Compound & Symmetry & Theory & Bulk modulus B_0 [GPa] \\
\hline
CrFe2Ag4Pd8Rh4 & P4/mmm & ML-r2SCAN meta-GGA & 169 \\